Crystal & Functional & Remark & Young's modulus (Y) [GPa] \\
\hline
amorphous H70La30 at 2.208 g/cm³ & ML-r2SCAN+rVV10 & a learned potential made the glass & 80 \\
Ta17.6Hf10.8Al2.5O69.2 glass & ML-r2SCAN+rVV10 & a learned potential made the glass & 110 \\
germanium-antimony-tellurium-selenium glass (39 at.% Ge, 14 at.% Sb, 42 at.% Te and 5 at.% Se) & ML-r2SCAN+rVV10 & a learned potential made the glass & 28.4 \\
Ca20.1P17.1O62.8 glass & ML-r2SCAN+rVV10 & a learned potential made the glass & 61 \\
strontium-arsenic-tellurium-selenium glass (11 at.% Sr, 14 at.% As, 23 at.% Te and 52 at.% Se) & ML-r2SCAN+rVV10 & a learned potential made the glass & 19.0 \\
IGO glass (In:Ga = 54:46) & ML-r2SCAN+rVV10 & a learned potential made the glass & 112 \\
Ba31.9Si16.4O25.9N25.9 glass & ML-r2SCAN+rVV10 & a learned potential made the glass & 49.9 \\
germanium-selenium-sulfur glass (29 at.% Ge, 24 at.% Se and 47 at.% S) & ML-r2SCAN+rVV10 & a learned potential made the glass & 13.3 \\
amorphous B79Ti21 oxide & ML-r2SCAN+rVV10 & a learned potential made the glass & 42.8 \\
lanthanum-nitrogen-oxygen glass (61 at.% La, 34 at.% N and 5 at.% O, 2.589 g/cm3) & ML-r2SCAN+rVV10 & a learned potential made the glass & 67 \\
amorphous Sb27As20Se47Te6 & ML-r2SCAN+rVV10 & a learned potential made the glass & 18.7 \\
amorphous Zn59Ga37In4 oxide & ML-r2SCAN+rVV10 & a learned potential made the glass & 95 \\
B0.58C0.42:H glass (19 at.% H, 1.996 g/cm3) & ML-r2SCAN+rVV10 & a learned potential made the glass & 203 \\
amorphous Zr71As29 oxynitride with 48% N & ML-r2SCAN+rVV10 & a learned potential made the glass & 132 \\
silver-silicon-tellurium-selenium glass (6 at.% Ag, 9 at.% Si, 17 at.% Te and 68 at.% Se) & ML-r2SCAN+rVV10 & a learned potential made the glass & 17.2 \\
Ti31.9Li2.8O65.3 glass & ML-r2SCAN+rVV10 & a learned potential made the glass & 120 \\
germanium-antimony-selenium glass (13 at.% Ge, 24 at.% Sb and 63 at.% Se) & ML-r2SCAN+rVV10 & a learned potential made the glass & 17.1 \\
non-crystalline tin-indium-germanium (81 at.% Sn, 12 at.% In and 7 at.% Ge) & ML-r2SCAN+rVV10 & a learned potential made the glass & 45.2 \\
iron-tantalum-boron glass (29 at.% Fe, 27 at.% Ta and 44 at.% B) & ML-DFT (r2SCAN) & a learned potential made the glass; the modulus is about 15% above a fully relaxed glass's & 242 \\
B18.2Si16.4Ti1.8O63.6 glass & ML-r2SCAN+rVV10 & a learned potential made the glass & 39.5 \\
Si22.5Sr9.7Al5.2O62.5 glass & ML-r2SCAN+rVV10 & a learned potential made the glass & 66 \\
germanium-tellurium-selenium glass (50 at.% Ge, 31 at.% Te and 19 at.% Se) & ML-r2SCAN+rVV10 & a learned potential made the glass & 29.9 \\
Ge16.2In11.3Si7.7O64.8 glass & ML-r2SCAN+rVV10 & a learned potential made the glass & 72 \\
amorphous Sn78In17S5 oxide & ML-r2SCAN+rVV10 & a learned potential made the glass & 120 \\
titanium-tellurium-selenium glass (50 at.% Ti, 4 at.% Te and 46 at.% Se) & ML-r2SCAN+rVV10 & a learned potential made the glass & 71 \\
Si26.2Mg13.5O49.5N10.9 glass & ML-r2SCAN+rVV10 & a learned potential made the glass & 109 \\
amorphous Bi4Zn91S5 & ML-r2SCAN+rVV10 & a learned potential made the glass & 64 \\
Hf21.4Lu7Zr3.2La3.5O64.9 glass & ML-r2SCAN+rVV10 & a learned potential made the glass & 132 \\
amorphous Ti57Hf43 oxynitride with 17% N & ML-r2SCAN+rVV10 & a learned potential made the glass & 148 \\
germanium-antimony-tellurium-sulfur glass (6 at.% Ge, 20 at.% Sb, 68 at.% Te and 6 at.% S) & ML-r2SCAN+rVV10 & a learned potential made the glass & 20.7 \\
lanthanum-silicon-boron glass (13 at.% La, 74 at.% Si and 13 at.% B) & ML-DFT (r2SCAN) & a learned potential made the glass; the modulus is about 15% above a fully relaxed glass's & 85 \\
Hf30.2La3.7O66 glass & ML-r2SCAN+rVV10 & a learned potential made the glass & 139 \\